Machine-learning estimates, not calculations

alpha-Al2O3 (R-3c), Hf on the Al site beside an Ag_Al substitution by surrogate HSE06 (remark: shallow levels aren't counted) => transition level above valence band (+1/0) 0.91 eV
rutile SnO2, interstitial Ge atom with charge +4 by ML-estimated r2SCAN => migration energy 0.71 eV
diamond-cubic Ge, substitutional Mo dopant neighboring a vanadium interstitial by ML-predicted HSE06 (remark: shallow levels aren't counted) => transition level above valence band (+2/+1) 0.08 eV
GaSb, Br_int in charge state +1, zinc-blende by estimated r2SCAN => long-range migration barrier 1.05 eV